Estimated by a model fitted to DFT

ML-predicted r²SCAN+rVV10 run on Pnma PtSi(011) on I-42d CuAlSe2(103) (remark: this method failed a lab check: work of separation) finished: ideal work of separation = 1.25 J m-2
ML-predicted r²SCAN+rVV10 run on cubic InP(110) on a tetragonal CdGeAs₂(110) substrate finished: ideal work of separation = 1.51 J m-2
ML-predicted r²SCAN+rVV10 run on Al₃Sc(111) on top of CaF₂(110) (fluorite type) (remark: this method failed a lab check: a work of adhesion's change between two substrates) finished: ideal work of separation = 0.58 J m-2
ML-predicted r²SCAN+rVV10 run on cubic Yb(100) on an orthorhombic CaSnO₃(010) substrate (remark: this method failed a lab check: work of separation) finished: ideal work of separation = 3.05 J m-2
ML-predicted r²SCAN+rVV10 run on cubic VIr₃(100) on a cubic La(111) substrate finished: ideal work of separation = 4.21 J m-2
ML-predicted r²SCAN+rVV10 run on tetragonal WSi₂(001) on a cubic RuGe(100) substrate (remark: this method failed a lab check: work of separation) finished: ideal work of separation = 3.91 J m-2
ML-predicted r²SCAN+rVV10 run on orthorhombic Cr₃C₂(001) on a tetragonal CdZnTe₂(001) [zincblende (100)] substrate (remark: this method failed a lab check: work of separation) finished: ideal work of separation = 1.73 J m-2
ML-predicted r²SCAN+rVV10 run on Na(110) on top of TaSi₂(0001) (C40 type) (remark: this method has passed no lab check, and failed one on pairs that react) finished: ideal work of separation = 1.23 J m-2
ML-predicted r²SCAN+rVV10 run on cubic ErSb(100) on a cubic MnSe(100) substrate (remark: this method failed a lab check: work of separation) finished: ideal work of separation = 0.91 J m-2
ML-predicted r²SCAN+rVV10 run on P42/mnm Ti2N(110) on Pnma GeS(100) (remark: this method failed a lab check: work of separation) finished: ideal work of separation = 3.3 J m-2
ML-predicted r²SCAN+rVV10 run on Fm-3m PbSe(100) on F-43m CuBr(110) finished: ideal work of separation = 0.26 J m-2
ML-predicted r²SCAN+rVV10 run on orthorhombic MgSiN₂(010) on a cubic Rb₂SnCl₆(100) substrate finished: ideal work of separation = 0.37 J m-2
ML-predicted r²SCAN+rVV10 run on Cmcm CaSO4(001) on P-3m1 Li2CeP2(0001) finished: ideal work of separation = 0.39 J m-2
ML-predicted r²SCAN+rVV10 run on hexagonal LaZn₅(10-10) on a cubic TbMg(100) substrate finished: ideal work of separation = 2.53 J m-2
ML-predicted r²SCAN+rVV10 run on tetragonal NiF₂(110) on a cubic Li₃Sb(110) substrate finished: ideal work of separation = 1.29 J m-2
ML-predicted r²SCAN+rVV10 run on I4/mmm La2BiO2(101) on Pm-3m CoAl(100) finished: ideal work of separation = 2.68 J m-2
ML-predicted r²SCAN+rVV10 run on orthorhombic V₂C(110) on an orthorhombic Fe₃Al₂Si₄(010) substrate finished: ideal work of separation = 4.83 J m-2
ML-predicted r²SCAN+rVV10 run on Pm-3m Ti3AlN(110) on P21/m Bi2In4S9(001) (remark: this method failed a lab check: work of separation) finished: ideal work of separation = 3.39 J m-2
ML-predicted r²SCAN+rVV10 run on Ce(111) on top of TiSi(110) (FeB type) (remark: this method has passed no lab check, and failed one on pairs that react) finished: ideal work of separation = 2.54 J m-2
ML-predicted r²SCAN+rVV10 run on orthorhombic TaB(111) on a cubic TaC(100) substrate finished: ideal work of separation = 3.06 J m-2
ML-predicted r²SCAN+rVV10 run on hexagonal MnAs(10-10) on a cubic SrTl(110) substrate finished: ideal work of separation = 1.27 J m-2
ML-predicted r²SCAN+rVV10 run on cubic RuAl(100) on a cubic Ti₂C(100) substrate finished: ideal work of separation = 6.75 J m-2
ML-predicted r²SCAN+rVV10 run on Sr(111) on top of SrO(110) (rock salt type) (remark: this method failed a lab check: a work of adhesion's change between two substrates) finished: ideal work of separation = 1.12 J m-2
ML-predicted r²SCAN+rVV10 run on hexagonal WB₂(0001) on a cubic ScSb(100) substrate finished: ideal work of separation = 2.9 J m-2